formula	symmetry	functional	result
HfPtSb (hafnium platinum antimonide)	P-3	ML-r²SCAN	modulus of rigidity 35.8 GPa
CoCl2·H2O	Pna21	ML-r2SCAN+U	hole effective mass mh* 3.6 m_0